{"compound": "GdSc16TlO27", "space_group": "Pmc21, No. 26", "method": "ML-r²SCAN", "r2SCAN high-frequency relative permittivity": 4.57}